{"compound": "SrPtO3", "space_group": "P6_3mc", "method": "ML-r2SCAN shifted to the HSE06 gap", "threshold energy for direct absorption of 1 per micrometer [eV]": 4.1}
{"compound": "GdSeBr", "space_group": "P3m1", "method": "ML-r2SCAN+rVV10 shifted to the HSE06 gap", "threshold energy for direct absorption of 1 per micrometer [eV]": 3.6}
{"compound": "CaZr2TeO6", "space_group": "P2_1/c", "method": "ML-r2SCAN shifted to the HSE06 gap+SOC", "threshold energy for direct absorption of 1 per micrometer [eV]": 3.1}
{"compound": "AgTaO(SeO3)2", "space_group": "Cmcm", "method": "ML-r2SCAN+rVV10 shifted to the HSE06 gap", "threshold energy for direct absorption of 1 per micrometer [eV]": 3.9}